# Output of a DFT surrogate for materials that may not exist

When InAlAs2(001) contacted by Pd3B is calculated with ML-r2SCAN with HSE06 band edges (remark: this method failed a lab check), the φBn is 0.7 eV.
We ran ML-r2SCAN+rVV10 on a (101)-oriented Rb3ReO4 surface (I-42m) and found that its ionization potential (IP) is 2.2 eV.
We ran an ML model of a dielectric-dependent hybrid + spin-orbit coupling on KTa0.5Nb0.5O3/NaNbO3 on SrSnO3(001) (remark: this method failed a lab check) and found that its conduction band lineup (second layer measured from the first layer) is 0.0 eV.
We ran ML-r2SCAN+U on a (20-1)-oriented CrS2IO8 surface (C2/m) (from the bulk band edges) and found that its ionization potential (IP) is 8.0 eV.
We ran ML-HSE06 + spin-orbit coupling on the interface of InGaAs (In content 93.75%) with In0.3125Al0.4375Ga0.25Sb, pseudomorphic on In0.25Al0.75Sb(001) (remark: this method failed a lab check) and found that its conduction band lineup (second layer measured from the first layer) is 1.2 eV.
We ran ML-HSE06 hybrid DFT on non-crystalline Se53Si24Te23 (remark: a learned potential made the glass) and found that its predicted band gap excluding tail states is 2.2 eV.
We ran ML-DD-r2SCANH with spin-orbit coupling on K2Be2Si3O9 (P21/c) and found that its predicted band gap is 9.5 eV.
We ran ML-r2SCAN meta-GGA on Y3Pd4 (R-3) and found that its free-carrier plasma frequency is 3.0 eV.
We ran ML-r2SCAN+rVV10 on a (011)-oriented cotunnite-type europium(II) chloride surface (from the bulk band edges) and found that its ionization potential (IP) is 3.8 eV.
We ran ML-r2SCAN+rVV10 on non-crystalline Ga2O3/B2O3-doped ZnO (8.7 mol% Ga2O3 and 6.9 mol% B2O3) (remark: a learned potential made the glass) and found that its gravimetric density is 5.1 g cm⁻³.
We ran ML-HSE06 hybrid DFT on a silver-on-antimony antisite defect (Ag_{Sb}) in ordered Mg3.5Zn0.5AgSb2P (P21) (remark: further charges may be stable) and found that its ε(+/0) − Ev is 0.3 eV.
When HfV2CrGe2O11 (C2) is calculated with ML-HSE06 hybrid DFT, the electronic dielectric constant is 4.6.
When Cu6IrO8Br (Fm-3m) is calculated with ML-r2SCANh, the predicted band gap is 0.8 eV.
When Pmmn Cu3Al(001) on P63mc AlN(10-10), fit 4 is calculated with ML-r2SCAN+rVV10 with HSE06 band edges (remark: this method failed a lab check), the φBn is 3.0 eV.
When Rb2BeSiTe4 (C2/c) is calculated with ML-r2SCAN+rVV10, the κL (avg., isotopically pure, 300 K, r2SCAN-BTE) is 0.5 W/(m K).
When HfTiV3Zn3N2 (I-4m2) is calculated with ML-HSE06 hybrid DFT, the predicted band gap is 0.0 eV.
When amorphous Si96La4 oxynitride with 19% N is calculated with ML-r2SCAN meta-GGA (remark: a learned potential made the glass), the predicted band gap (tail states included) is 3.6 eV.
We ran ML-RPBE on a (031)-oriented Sc5Ti5Sn6 surface (Amm2) and found that its DFT (RPBE) adsorption energy for H* is -1.1 eV.
When Y7NiCa40Sn8 (I4/mmm) is calculated with ML-DFT (PBEsol), the compression modulus is 27 GPa.
When the interface of β-Al0.5In0.25Ga1.25O3 with β-Al0.75In0.25GaO3, pseudomorphic on β-AlIn0.5Ga0.5O3(010) is calculated with an ML model of a dielectric-dependent hybrid + spin-orbit coupling (remark: this method failed a lab check), the valence band lineup (first layer measured from the second layer) is 0.1 eV.
When CsInVBr6 (P312) is calculated with ML-r2SCAN+U, the ΔHf is -1.3 eV/atom.
When non-crystalline La0.41B0.27Al0.2Hf0.12O1.1N0.31 is calculated with ML-r2SCAN meta-GGA (remark: a learned potential made the glass), the ε(0) is 17.
We ran ML-r2SCAN with HSE06 band edges on O vacancy in Ba2AcSbO6 (P21/c) (remark: further charges may be stable) and found that its ε(+/0) − Ev is 2.7 eV.
We ran ML-r2SCAN with HSE06's shift on amorphous Mo71Ba17B12 oxide (remark: a learned potential made the glass; this method failed a lab check) and found that its predicted optical band gap Eg from the Tauc plot is 4.1 eV.
When carbon substituting for oxygen (C_{O}) in tricalcium uranate (Ca3UO6) (P21/c) is calculated with an ML model of the study of a defect (r2SCAN, against HSE06's band edges) (remark: further charges may be stable), the defect formation energy at mid-gap under the most favorable growth conditions is 5.1 eV.
We ran ML-HSE06 hybrid DFT on the oxygen vacancy (V_{O}) in AlTiO3 (P-31m) (remark: further charges may be stable) and found that its ε(+/0) − Ev is 1.2 eV.
When a (301)-oriented CaAu2Mg surface (Pnma) is calculated with ML-r2SCAN+rVV10, the E_vac − EF is 3.5 eV.
We ran ML-r2SCAN+U+rVV10 and PBEsol+U on MnInCl3 (P-3c1) and found that its electronic dielectric constant is 4.2.
When AsCoO3 (Pcca) (temperature: 300 K) is calculated with ML-r2SCAN meta-GGA, the lattice thermal conductivity κ_pure of isotopically pure material is 4 W/(m K).
We ran ML-r2SCAN meta-GGA on Mn4Zn5Ga (P4/m) and found that its compression modulus is 91 GPa.
We ran ML-r2SCAN meta-GGA on AgSbC2Te6 (R-3) and found that its high-frequency dielectric constant ε∞ (r2SCAN) is 15.
When a dilute solid solution of lanthanum in niobium (Nb) is calculated with ML-r2SCAN meta-GGA, the heat of solution ΔH_sol from the pure element is 2.0 eV.